At the ML model of the study of adsorption in HSE06 (starting from r2SCAN's structures) level, the Li11O18(0 1 0) surface (P1) shows an E_ads(H) from HSE06 of -1.5 eV.
At the ML-r2SCAN level, the (116) surface of Ca2ZnPd7P3 (I-4m2) shows an O adsorption energy (r2SCAN) of -0.2 eV.
At the ML-r2SCAN level, the Al2TiZn(1 1 1) surface (P4/mmm) shows a ΔE_CO* (r2SCAN) of -1.8 eV.
According to ML-r2SCAN, the ordered In0.2Al0.8Sb(1 0 0) surface (Imm2) has a S adsorption energy (r2SCAN) of -0.6 eV.
According to ML-RPBE, the Ag3Cu4In4Ni11Pt20(0 0 1) surface (C2/m) has a CO adsorption energy (RPBE) of -0.6 eV.
According to ML-RPBE, the Al2MgO4(0 1 0) surface (P21/m) has an oxygen adsorption energy calculated with the RPBE functional of 2.8 eV.
At the ML-r2SCAN level, the 6H-Ba3CoIr2O9(10-10) surface shows a ΔE_CO* (r2SCAN) of -1.1 eV.
At the ML model of the study of adsorption in HSE06 (starting from r2SCAN's structures) level, the CaO3Si(1 0 0) surface (I41/a) shows an E_ads(F) from HSE06 of 0.4 eV.
At the ML-RPBE level, the OsRhSc2(1 1 1) surface (Fm-3m) shows an oxygen adsorption energy calculated with the RPBE functional of -1.6 eV.
According to ML-RPBE, the beta-Co(1 1 1) surface has a nitrogen adsorption energy calculated with the RPBE functional of 0.0 eV.
According to ML-r2SCAN, the CoMoSe8Ta7(1 0 2) surface (Amm2) has a C adsorption energy (r2SCAN) of 2.7 eV.
According to ML-r2SCAN, the Hf6MnP2(10-10) surface (P-62m) has a ΔE_H2O* (r2SCAN) of -1.2 eV.
According to ML-RPBE, the (111) surface of ZnGe3 (Pm-3m) has an OH adsorption energy (RPBE) of 0.0 eV.
According to an ML model of the study of adsorption in HSE06 (starting from r2SCAN's structures), the GaN3O2P2(2 0 1) surface (Pbam) has an E_ads(H) from HSE06 of -0.5 eV.
At the ML-RPBE level, the AgAlCa6(1 1 1) surface (Fm-3m) shows an OH adsorption energy (RPBE) of -2.2 eV.
According to an ML model of the study of adsorption in HSE06 (starting from r2SCAN's structures), the (110) surface of CuGaP (F-43m) has a HSE06 adsorption energy of CO of -0.4 eV.
At the ML-r2SCAN level, the Pt3Sn(1 1 1) surface (Pm-3m) shows a ΔE_OH* (r2SCAN) of 0.4 eV.
At the ML-r2SCAN level, the Ca2GeS4Sr(11-20) surface (P31) shows a H adsorption energy (r2SCAN) of 0.6 eV.
According to an ML model of the study of adsorption in HSE06+D4 (starting from r2SCAN+rVV10's structures), the O12SiZr6(11-20) surface (R-3) has a HSE06+D4 adsorption energy of hydrogen of -0.6 eV.
According to an ML model of the study of adsorption in HSE06+D4 (starting from r2SCAN+rVV10's structures), the BiO2(2 1 0) surface (P42/mnm) has a CO adsorption energy (HSE06+D4) of -0.5 eV.
At the ML-RPBE level, the AuPd(0 1 1) surface (Pnma) shows a hydrogen adsorption energy calculated with the RPBE functional of -0.2 eV.
According to ML-RPBE, the HgKNaSn(0 0 1) surface (Cmcm) has an oxygen adsorption energy calculated with the RPBE functional of 0.3 eV.
At the ML-RPBE level, the Be17CoNi9Os3(6 1 1) surface (Im-3) shows an oxygen adsorption energy calculated with the RPBE functional of -1.4 eV.
At the ML-RPBE level, the CoMn2S4(3 1 1) surface (Fd-3m) shows a sulfur adsorption energy calculated with the RPBE functional of 0.2 eV.
At the ML-RPBE level, the S3Sc4(1 0 0) surface (I-43d) shows a CO adsorption energy (RPBE) of -2.8 eV.
According to ML-RPBE, the Pd6Sb2Si(10-10) surface (P-62m) has a CO adsorption energy (RPBE) of -0.8 eV.
At the ML-RPBE level, the Pr2RbV2(0 1 0) surface (Cmmm) shows a hydrogen adsorption energy calculated with the RPBE functional of -0.4 eV.
According to ML-r2SCAN, the (101) surface of Mn5Al9Ni2As14 (Pnma) has a F adsorption energy (r2SCAN) of -1.9 eV.
According to an ML model of the study of adsorption in HSE06+D4 (starting from r2SCAN+rVV10's structures), the ordered Ta0.4Nb0.6(2 1 9) surface (I4/mmm) has a CO adsorption energy (HSE06+D4) of -3.2 eV.
According to an ML model of the study of adsorption in HSE06+D4 (starting from r2SCAN's structures), the Ga3Mo12Nb2Ru15Y18(2 1 2) surface (Pmmm) has a HSE06+D4 adsorption energy of hydrogen of -1.3 eV.
At the ML-r2SCAN level, the cubic Ge2In2O7(2 1 1) surface shows a H adsorption energy (r2SCAN) of -1.3 eV.
At the ML-r2SCAN level, the (012) surface of Ni8Ag3Ga4Sn2Ge2 (P1) shows a H adsorption energy (r2SCAN) of -0.5 eV.